Estimated by a model fitted to DFT

{"compound": "diamond-cubic C", "system": "interstitial oxygen diffusion, charge state 0", "method": "estimated r2SCAN meta-GGA", "migration barrier [eV]": 4.05}
{"compound": "SiC", "space_group": "F-43m", "system": "Ti migration by the interstitial mechanism, 3C, charge 0", "method": "estimated r2SCAN meta-GGA", "migration barrier [eV]": 2.24}
{"compound": "TaN", "space_group": "P-6m2", "system": "Sb migration by the vacancy mechanism, WC-type, on N's site, paired with a vacancy of N", "method": "ML-estimated r2SCAN meta-GGA", "migration barrier [eV]": 5.47}
{"compound": "rutile TiO2", "system": "diffusion of the Se_O-V_O complex, charge state 0", "method": "estimated r2SCAN meta-GGA", "migration barrier [eV]": 2.56}
{"compound": "bulk 2H-WSe2", "system": "interstitial molybdenum diffusion, charge state +1", "method": "ML-estimated r2SCAN meta-GGA", "migration barrier [eV]": 1.33}
{"compound": "tetragonal ZrO2", "system": "diffusion of the Mg_Zr-V_Zr complex, charge state -6", "method": "ML-r2SCAN meta-GGA", "migration barrier [eV]": 2.56}
{"compound": "LiTaO3", "space_group": "R3c", "system": "Au migration by the interstitial mechanism, rhombohedral, charge +3", "method": "estimated r2SCAN meta-GGA", "migration barrier [eV]": 2.14}
{"compound": "tetragonal SnO", "system": "interstitial manganese diffusion, charge state +2", "method": "ML-estimated r2SCAN meta-GGA", "migration barrier [eV]": 0.62}
{"compound": "GaP", "space_group": "F-43m", "system": "O migration by the vacancy mechanism, zinc-blende, on P's site, paired with a vacancy of P, charge +2", "method": "estimated r2SCAN meta-GGA", "migration barrier [eV]": 2.55}
{"compound": "ZnTe", "space_group": "F-43m", "system": "Ta migration by the interstitial mechanism, zinc-blende, charge +1", "method": "estimated HSE06 hybrid DFT", "migration barrier [eV]": 0.99}
{"compound": "α-quartz GeO2", "system": "interstitial molybdenum diffusion, charge state 0", "method": "ML-estimated HSE06 hybrid DFT", "migration barrier [eV]": 1.29}
{"compound": "CdTe", "system": "interstitial germanium diffusion, charge state +4", "method": "surrogate r2SCAN meta-GGA", "migration barrier [eV]": 1.23}
{"compound": "ordered zinc blende SiGe", "system": "interstitial iodine diffusion, charge state -1", "method": "ML-r2SCAN meta-GGA", "migration barrier [eV]": 1.45}
{"compound": "Ag", "system": "diffusion of the Ga_Ag-V_Ag complex", "method": "surrogate r2SCAN meta-GGA", "migration barrier [eV]": 0.55}
{"compound": "zircon-type ZrSiO4", "system": "interstitial arsenic diffusion, charge state 0", "method": "estimated r2SCAN meta-GGA", "migration barrier [eV]": 0.48}
{"compound": "ordered ferroelectric HfZrO4", "system": "interstitial iron diffusion, charge state 0", "method": "estimated r2SCAN meta-GGA", "migration barrier [eV]": 1.59}